Q: What does ML-r²SCAN give for cubic Ba3SbN [#221]?
A: The mean lattice thermal conductivity with one isotope of each element at 300 K by the Boltzmann equation in r2SCAN is 1.44 W/(m K).